Surrogate-model predictions

{"compound": "SrHfO₃ (010)/BaMoO₄ (001) junction", "method": "ML-r2SCAN+rVV10", "work of separation [J/m²]": 1.47}
{"compound": "YGe (010)/MoC (101̄0) junction", "method": "ML-r2SCAN+rVV10", "work of separation [J/m²]": 2.99}